ML estimates for real and hypothetical materials (not calculations)

Tl in the Al matrix (T = 550 K) by ML-DFT-r2SCAN -> GB segregation free energy -0.8 eV
Na in the Ag matrix (T = 550 K) by ML-DFT-r2SCAN -> GB segregation free energy -0.3 eV
S in the Pt matrix (T = 550 K) by ML-DFT-r2SCAN -> GB segregation free energy -1.2 eV
H in the Ni matrix (T = 500 K) by ML-DFT-r2SCAN -> GB segregation free energy -0.3 eV